{"formula": "Hg3MgO4", "sg": "C2", "case": "Nb_Mg", "xc": "ML-DFT-HSE06", "remark": "further charges may be stable", "transition level above valence band (0/-1) [eV]": 2.51}
{"formula": "gamma-GeSe4Sr2", "case": "Ni_Ge", "xc": "ML-r²SCAN+rVV10 with HSE06 band edges", "remark": "further charges may be stable", "transition level above valence band (0/-1) [eV]": 1.00}
{"formula": "CuInS4Zn2", "sg": "I-42m", "case": "N_S", "xc": "ML-r²SCAN with HSE06 band edges", "remark": "further charges may be stable", "transition level above valence band (0/-1) [eV]": 0.67}
{"formula": "Hf3ZrO8", "sg": "I-42m", "case": "Nb on Hf's site", "xc": "ML-DD-RSH-CAM", "remark": "further charges may be stable", "transition level above valence band (0/-1) [eV]": 4.90}
{"formula": "Cd3HgTe8", "sg": "R-3", "case": "V_Te", "xc": "ML-DD-RSH-CAM", "remark": "further charges may be stable", "transition level above valence band (0/-1) [eV]": 0.70}
{"formula": "Ge7Se7SnTe", "sg": "Cm", "case": "C_Se", "xc": "ML-DFT-HSE06", "remark": "further charges may be stable", "transition level above valence band (0/-1) [eV]": 0.07}
{"formula": "Ba2O6PbTi", "sg": "Amm2", "case": "Mg_Ti", "xc": "ML-r²SCAN with HSE06 band edges", "remark": "further charges may be stable", "transition level above valence band (0/-1) [eV]": 0.46}
{"formula": "La2O5Pd2", "sg": "P4_2/m", "case": "O_i", "xc": "ML-DFT-HSE06", "remark": "further charges may be stable", "transition level above valence band (0/-1) [eV]": 1.51}
{"formula": "ScSe2Tl", "sg": "R3m", "case": "V_Tl", "xc": "ML-DFT-HSE06", "remark": "further charges may be stable", "transition level above valence band (0/-1) [eV]": 0.00}
{"formula": "Ag2Cd3P10", "sg": "R3m", "case": "V_P", "xc": "ML-DFT-HSE06", "remark": "further charges may be stable", "transition level above valence band (0/-1) [eV]": 0.98}
{"formula": "Mg5SSe4", "sg": "Immm", "case": "N_S", "xc": "ML-DFT-HSE06", "remark": "further charges may be stable", "transition level above valence band (0/-1) [eV]": 0.12}
{"formula": "Cu2ZnSiS4", "sg": "I-42m", "case": "Li on Zn's site", "xc": "ML-r²SCAN with HSE06 band edges", "remark": "further charges may be stable", "transition level above valence band (0/-1) [eV]": 0.14}
{"formula": "AcRbTe2", "sg": "R-3m", "case": "Te_Rb", "xc": "ML-DFT-HSE06", "remark": "further charges may be stable", "transition level above valence band (0/-1) [eV]": 1.27}
{"formula": "Ba2N3P", "sg": "Cmce", "case": "N_i", "xc": "ML-r²SCAN with HSE06 band edges", "remark": "further charges may be stable", "transition level above valence band (0/-1) [eV]": 1.54}
{"formula": "MoN2", "sg": "P6_3/mmc", "case": "C_N", "xc": "ML-r²SCAN with HSE06 band edges", "remark": "further charges may be stable", "transition level above valence band (0/-1) [eV]": 0.00}
{"formula": "Ca2GeN4Zr", "sg": "I-4", "case": "Ca_Ge", "xc": "ML-DFT-HSE06", "remark": "further charges may be stable", "transition level above valence band (0/-1) [eV]": 1.15}
{"formula": "Na2FeSe2", "sg": "Ibam", "case": "Na vacancy", "xc": "ML-DD-RSH-CAM", "remark": "further charges may be stable", "transition level above valence band (0/-1) [eV]": 0.99}
{"formula": "LuVO4", "sg": "I41/a", "case": "Si on V's site", "xc": "ML-r²SCAN with HSE06 band edges", "remark": "further charges may be stable", "transition level above valence band (0/-1) [eV]": 1.13}
{"formula": "chalcopyrite BeP2Sn", "case": "V_P", "xc": "ML-r²SCAN with HSE06 band edges", "remark": "further charges may be stable", "transition level above valence band (0/-1) [eV]": 1.11}
{"formula": "S2Si", "sg": "P2_1/c", "case": "Al_Si", "xc": "ML-DFT-HSE06", "remark": "further charges may be stable", "transition level above valence band (0/-1) [eV]": 0.76}
{"formula": "MgHgSe2", "sg": "P3m1", "case": "Cr on Mg's site", "xc": "ML-DD-RSH-CAM", "remark": "further charges may be stable", "transition level above valence band (0/-1) [eV]": 1.52}
{"formula": "GaO4Ta", "sg": "C2/m", "case": "V_O", "xc": "ML-DD-RSH-CAM", "remark": "further charges may be stable", "transition level above valence band (0/-1) [eV]": 5.71}
{"formula": "Ca2Sb2O7", "sg": "Imma", "case": "La on Ca's site", "xc": "ML-DFT-HSE06", "remark": "further charges may be stable", "transition level above valence band (0/-1) [eV]": 3.86}
{"formula": "CdS2", "sg": "Pa-3", "case": "N_S", "xc": "ML-DFT-HSE06", "remark": "further charges may be stable", "transition level above valence band (0/-1) [eV]": 0.41}